Estimates from a network trained on simulations for materials that may not exist (not calculations)

a rhombohedral LiCoO2(0001)/cubic InP(110) heterostructure was studied in ML-r²SCAN+rVV10 with HSE06 band edges, where its valence band lineup (film measured from the substrate) equals -0.3 eV. Within ML-r²SCAN+rVV10 with HSE06 band edges, a trigonal Hf2N2S(01-11)/trigonal CaMg2As2(10-11) heterostructure is found to have a valence band lineup (film measured from the substrate) of -0.8 eV. Within ML-r²SCAN+rVV10 with HSE06 band edges, a tetragonal MnF2(100)/rhombohedral LaAlO3(10-14) heterostructure is found to have a valence band lineup (film measured from the substrate) of 0.5 eV. Fm-3m SrTe(100) on Pm-3m SrTiO3(110) was studied in ML-r²SCAN+rVV10 with HSE06 band edges, where its valence band lineup (film measured from the substrate) equals 2.6 eV. a tetragonal AgAlS2(101)/tetragonal InGaAs2(100) [zincblende (110)] heterostructure was studied in ML-r²SCAN+rVV10 with HSE06 band edges, where its valence band lineup (film measured from the substrate) equals -1.2 eV. a NaCl-type HoN(100)/cubic ZnS(110) heterostructure was studied in ML-r²SCAN+rVV10 with HSE06 band edges (remark: 4f levels left out), where its valence band lineup (film measured from the substrate) equals 1.0 eV. a cubic In2O3(110)/orthorhombic Ag2BaSnSe4(001) heterostructure was studied in ML-r²SCAN+rVV10 with HSE06 band edges, where its valence band lineup (film measured from the substrate) equals -2.8 eV. Within ML-r²SCAN+rVV10 with HSE06 band edges, a rhombohedral RbSmS2(10-14)/cubic BaSnO3(100) heterostructure (remark: 4f levels left out) is found to have a valence band lineup (film measured from the substrate) of 1.7 eV. Within ML-r²SCAN+rVV10 with HSE06 band edges, a cubic BaO(100)/cubic BN(110) heterostructure is found to have a valence band lineup (film measured from the substrate) of 2.0 eV. a tetragonal MgF2(100)/B1 NaI(110) heterostructure, lattice match 3 was studied in ML-r²SCAN+rVV10 with HSE06 band edges, where its valence band lineup (film measured from the substrate) equals -4.8 eV. Within ML-r²SCAN+rVV10 with HSE06 band edges, I4/mmm BaO2(001) on P-43m Cu3VSe4(110) is found to have a valence band lineup (film measured from the substrate) of -1.3 eV. Within ML-r²SCAN+rVV10 with HSE06 band edges, a cubic GaSb(100)/LaNiSb(100) (F-43m) heterostructure, lattice match 3 is found to have a valence band lineup (film measured from the substrate) of 0.2 eV.